Estimates from a network trained on simulations for real and hypothetical materials:

- orthorhombic FeP2(010) covered by cubic TbHg(100): ML-r2SCAN+rVV10 with HSE06 band edges (remark: this method failed a lab check; 4f levels left out) n-SBH 0.4 eV